## Cu6Ga5Sr3 in Immm
ML-r²SCAN results
luminous transmittance of a 10 nm thick film: 32 %

## InMg3Tl2Zn6Zr12 in F-43m
ML-r²SCAN results
luminous transmittance of a 10 nm thick film: 20 %

## GaP2S3Sc6 in C2/m
ML-r²SCAN results
luminous transmittance of a 10 nm thick film: 44 %

## Pt3Sb in I4/mmm
ML-r²SCAN results
luminous transmittance of a 10 nm thick film: 12 %

## As4La10Ni4Pd4Sr in Cmm2
ML-r²SCAN results
luminous transmittance of a 10 nm thick film: 32 %

## AgIn4Zn in I422
ML-r²SCAN results
luminous transmittance of a 10 nm thick film: 14 %

## Ag2NiSc2 in Cmmm
ML-r²SCAN results
luminous transmittance of a 10 nm thick film: 33 %

## Sc2AgSb9 in P4/mmm
ML-r²SCAN results
luminous transmittance of a 10 nm thick film: 15 %